| Formula | Symmetry | Method | Result |
|---|---|---|---|
| Ba3WO6 | P21/c | ML-r2SCAN with spin–orbit coupling | spin-splitting parameter α of the valence band 0.0000 eV Å |
| tetragonal Sc₂AgSb₂ | P4/mbm, No. 127 | ML-r2SCAN+rVV10 | net magnetic moment μ 0.000 μ_B/atom |
| ScCo6GeSb3 | P-6 | ML-r2SCAN | interband ε2 at 1.5 eV 25.9 |
| Sr3In9Au2 | Immm | ML-r2SCAN | interband ε2 at 1.25 eV 36.8 |